{"formula": "MgIr2O5", "sg": "#60", "case": "substitutional As on the Ir site", "xc": "ML-r²SCAN with HSE06 band edges", "remark": "further charges may be stable", "E(0/-) - E_VBM [eV]": 1.23}
{"formula": "BaCaCoN2", "sg": "#129", "case": "substitutional Si on the N site", "xc": "ML-r²SCAN with HSE06 band edges", "remark": "further charges may be stable", "E(0/-) - E_VBM [eV]": 0.97}
{"formula": "MgZnTe2", "sg": "I-42d", "case": "Zn on Te's site", "xc": "ML-r²SCAN+rVV10 with HSE06 band edges", "remark": "further charges may be stable", "E(0/-) - E_VBM [eV]": 1.99}
{"formula": "Ba2MgC6O6N6", "sg": "#148", "case": "substitutional Li on the Mg site", "xc": "ML-r²SCAN with HSE06 band edges", "remark": "further charges may be stable", "E(0/-) - E_VBM [eV]": 1.22}
{"formula": "Cu2CdSnSe2S2", "sg": "#5", "case": "substitutional Al on the Sn site", "xc": "ML-r²SCAN with HSE06 band edges", "remark": "further charges may be stable", "E(0/-) - E_VBM [eV]": 0.03}
{"formula": "yttrium disilicate", "sg": "#12", "case": "substitutional N on the O site", "xc": "ML-r²SCAN with HSE06 band edges", "remark": "further charges may be stable", "E(0/-) - E_VBM [eV]": 2.84}
{"formula": "ThSSe", "sg": "#129", "case": "substitutional Y on the Th site", "xc": "ML-DFT-HSE06", "remark": "further charges may be stable", "E(0/-) - E_VBM [eV]": 0.02}
{"formula": "paraelectric potassium selenate", "case": "substitutional F on the O site", "xc": "ML-r²SCAN+rVV10 with HSE06 band edges", "remark": "further charges may be stable", "E(0/-) - E_VBM [eV]": 3.17}
{"formula": "La3Ag3BiSb3", "sg": "#83", "case": "substitutional Al on the La site", "xc": "ML-r²SCAN with HSE06 band edges", "remark": "further charges may be stable", "E(0/-) - E_VBM [eV]": 0.55}
{"formula": "Zn3W2O9", "sg": "#11", "case": "O vacancy defect", "xc": "ML-DD-RSH-CAM", "remark": "further charges may be stable", "E(0/-) - E_VBM [eV]": 5.89}
{"formula": "Ca3Al2P4", "sg": "#15", "case": "substitutional C on the P site", "xc": "ML-r²SCAN with HSE06 band edges", "remark": "further charges may be stable", "E(0/-) - E_VBM [eV]": 0.19}
{"formula": "BaZn3TiN4", "sg": "#88", "case": "substitutional Al on the Ti site", "xc": "ML-r²SCAN with HSE06 band edges", "remark": "further charges may be stable", "E(0/-) - E_VBM [eV]": 0.31}